Compound; Space group; Functional; Formation energy [eV/atom]
BaPdHf₇O₁₆; P1; ML-r²SCAN; -3.4
Si2Tc6Ge2TeAs; P212121; ML-r²SCAN+rVV10; -0.2